# Surrogate-model predictions

Within ML-r2SCAN, from the Fermi surface, TaTi3V5B6 in P3m1 is found to have a mean plasma frequency of 3.01 eV.
francium chromium gold sulfide (Fr7CrAu21S16) in P-1 was studied in ML-r2SCAN+rVV10, where its hole mass equals 5.1 m_e.
Within ML-DFT-r2SCAN, barium copper silicide (BaCu3Si) in Pmma is found to have an energy of formation of -0.17 eV/atom.
Interstitial O in Rb2SnAs2O6 in R-3m was studied in ML-r2SCAN with HSE06 band edges (remark: further charges may be stable), where its transition level above valence band (+1/0) equals 0.95 eV.
Within an ML model of a dielectric-dependent hybrid with spin–orbit coupling, the junction between strontium titanate and sodium niobate, coherently strained to (001)-oriented SrTiO3 (remark: this method failed a lab check) is found to have a hole barrier from the first layer into the second of 0.37 eV.
Ca solute in Pt at 700 K was studied in ML-DFT-r2SCAN, where its free energy of segregation to grain boundaries equals -0.78 eV.
Substitutional Li on the Ca site in calcium thiogallate in Cccm was studied in ML-r2SCAN+rVV10 with HSE06 band edges (remark: further charges may be stable), where its transition level above valence band (0/-1) equals 0.52 eV.
Within ML-DFT-r2SCAN, bismuth americium vanadium oxide (BiAmV2O8) in P-31m is found to have an electronic permittivity by r2SCAN of 5.35.
An Al-on-In antisite defect in indium aluminum arsenide (In3AlAs4) in I-42m (at the defect's most favorable μ limit) was studied in ML-r2SCAN+rVV10 with HSE06 band edges (remark: further charges may be stable), where its formation energy with Fermi level in mid gap equals 0.00 eV.
An As-on-Ga antisite defect in Ca3Ga2As2S2 in P63/mmc (at the defect's most favorable μ limit) was studied in ML-r2SCAN+rVV10 with HSE06 band edges (remark: further charges may be stable), where its formation energy with Fermi level in mid gap equals 1.63 eV.
The (001) surface of FeNiBPd3 in P1 was studied in an ML model of the study of adsorption in HSE06 (starting from r2SCAN's structures), where its adsorption energy of H by HSE06 equals -0.44 eV.
Within ML-DFT-r2SCAN, Br solute in Al at 400 K is found to have a free energy of segregation to grain boundaries of -1.65 eV.